A fitted model's guesses for known or invented materials (not calculations)

When Ir2HfGa [P4/mmm, tetragonal] is calculated with ML-r2SCAN, the shear modulus is 89 GPa.